Rough figures, taken from calculations and perturbed at random.

Property: E_seg (bulk → site); system: In for Si in plane 3 (site 1, with 4 Si as neighbours) at a contact of amorphous Ti0.33Si0.67 on Si, sample 2; approximate r2SCAN (Ansatz, on VASP's structure, k points: 4, spin orbit: False) value: about -0.39 eV.
This section concerns the selenium dopant occupying the silicon position next to 3 Ge and 1 Si (site 1) within amorphous Ti0.50(Si,Ge)0.50 in contact with Si0.5Ge0.5 (wide sample 6), whose E_seg (bulk → site) in approximate r2SCAN (VASP, unrelaxed) is about -1.73 eV.
In the case of P for Si in plane 3 (site 1, with 3 Ge and 1 Si as neighbours) at a contact of amorphous Ti0.50(Si,Ge)0.50 on Si0.5Ge0.5, sample 7, the E_seg (bulk → site) from approximate r2SCAN (VASP, relaxed, k points: 4) is -0.72 eV.
At the approximate r2SCAN (Ansatz, unrelaxed) level, the E_seg (bulk → site) for B_Ge at the a-Ti0.33(Si,Ge)0.67/Si0.5Ge0.5 interface (layer 1, site 3, neighbors: 1 Ti + 2 Ge + 1 Si, sample 2) is about 0.16 eV.
Q: What is the approximate r2SCAN (Ansatz, unrelaxed) E_seg (bulk → site) for the Ge-site As impurity in the a-Ti0.62(Si,Ge)0.38 contact layer on Si0.5Ge0.5 (sample 1, site 7, coordination shell: 8 Ti, 1 Si)? A: about -1.2 eV.
The approximate r2SCAN (VASP, relaxed) functional places the E_seg (bulk → site) for substitutional P on Ge site 5 in plane 1 of the Si0.5Ge0.5/amorphous Ti0.50(Si,Ge)0.50 interface (4 Ti and 2 Ge neighbors, wide sample 9) at -1.79 eV.
When the Ga_Si defect coordinated to 1 Ti and 4 Si at site 2 in plane 2 of Si/a-Ti0.50Si0.50 junction sample 7 is treated with approximate r2SCAN (Ansatz, on VASP's structure), the E_seg (bulk → site) is -0.91 eV.
Density functional theory with approximate r2SCAN (VASP, relaxed) puts the E_seg (bulk → site) for Se replacing Si in atomic layer 2 of the interface between amorphous Ti0.50(Si,Ge)0.50 and Si0.5Ge0.5 (site 3, coordinated to 2 Ge and 2 Si, wide sample 6) at -1.05 eV.
Evaluating the E_seg (bulk → site) for the P dopant occupying Si site 3 in the film of an a-Ti0.50(Si,Ge)0.50-on-Si0.5Ge0.5 contact (coordination 3 Ti + 1 Ge + 2 Si, sample 17) with approximate r2SCAN (VASP, relaxed, k points: 4) gives about -1.19 eV.
System: B in a void of the film (site 2, with 3 Ti, 2 Ge and 4 Si as neighbours) at a contact of amorphous Ti0.50(Si,Ge)0.50 on Si0.5Ge0.5, sample 16; functional: approximate r2SCAN (VASP, relaxed, k points: 4); E_seg (bulk → site): about 0.09 eV.
In approximate HSE06 + SOC, the E_seg (bulk → site) associated with C substituting for Si on the film side of the interface between Si and amorphous Ti0.50Si0.50 (sample 7, site 11, coordinated by 7 Ti and 2 Si) is about -0.18 eV.
We report the approximate HSE06 + SOC E_seg (bulk → site) for P for Si in plane 1 (site 3, with 4 Co and 2 Si as neighbours) at a contact of amorphous Co0.50Si0.50 on Si, sample 1 as -0.8 eV.
The approximate r2SCAN (Ansatz, unrelaxed) functional places the E_seg (bulk → site) for the arsenic dopant replacing silicon at site 1 of atomic plane 2 (coordinated by 4 Si) at the interface between silicon and amorphous Ti0.33Si0.67, sample 2 at -0.6 eV.
With the approximate r2SCAN (VASP, relaxed, k points: 4) functional, the E_seg (bulk → site) for B for Si in plane 1 (site 1, with 4 Si as neighbours) at a contact of amorphous Ni0.50Si0.50 on Si, sample 3 works out to about -0.2 eV.
Q: What is the approximate r2SCAN (VASP, relaxed, k points: 4) E_seg (bulk → site) for the phosphorus dopant replacing silicon at site 1 of atomic plane 3 (coordinated by 4 Si) at the interface between silicon and amorphous Ti0.33Si0.67, sample 4? A: -0.44 eV.
